These calculated values have been blurred a little, so none is exact.

In this work, the electron Schottky barrier for Zr₃Au deposited on AlAs(001) (remark: this method failed its lab check) at the approximate r2SCAN with HSE06 band edges level is about 0.37 eV.
Our approximate r2SCAN+rVV10 with HSE06 band edges estimate of the electron Schottky barrier for ZnS(0001)A (P6₃mc) [4H polytype] covered by Al(111) (Fm-3m) (remark: this method failed a lab check: a barrier's change between two metals on one substrate) is 1.0 eV.
If you need the lowest energy found at a separation of 5.55 Å relative to the nearest-neighbor pair (charge state -1) for the Vac_Ge–B_Ge center in zinc-blende SiGe (ordered arrangement of the alloy atoms) (remark: B_Ge–v_Ge(-1) can rearrange into a lower defect), approximate r²SCAN gives about 0.07 eV.
The approximate r²SCAN result for the energy to transfer the dopant from the AlAs interior to the interface of the AlAs/GaAs(001) heterojunction with an interfacial P_As defect (2D concentration of 1.56×10¹⁴ atoms per cm²) is about 0.01 eV.
The approximate HSE06 result for the complex binding energy for Fermi level at the conduction band minimum (positive means attraction) of F on O's site next to N on O's site in MgO (Fm-3m) is about 0.6 eV.
When PtS₂(0001) (P-3m1) grown on KPrTe₂(0001) (R-3m) (remark: 4f levels left out) is treated with approximate r2SCAN+rVV10 with HSE06 band edges, the conduction band discontinuity ΔEc (positive if higher in the film) is about -1.58 eV.
With exchange and correlation described by approximate r2SCAN+rVV10, the rigid work of separation for Td-MoTe₂/ML antimonene is 0.0 J/m^2.
With approximate r2SCAN (VASP, on a learned potential's structure, cutoff ev: 450, mesh ang: 32), the per-defect segregation energy for a Σ11(113) GB in Cu with substitutional S at the compressed site is -0.3 eV.
Evaluating the conduction band discontinuity ΔEc (positive if higher in the top layer) for a bilayer with BiOCl on top of ZrNCl with approximate r2SCAN+rVV10 with HSE06 band edges gives about -0.22 eV.
Next is RhIn deposited on β-Ga₂O₃(-201) (remark: this method failed its lab check), where approximate r2SCAN with HSE06 band edges puts the electron Schottky barrier at 0.7 eV.
The value we adopt for the approximate r²SCAN upper limit on E_mig for (0 0 1) in-plane diffusion of diffusion of interstitial He in ordered crystalline IGZO (P2/m, No. 10, neutral) is 0.69 eV.
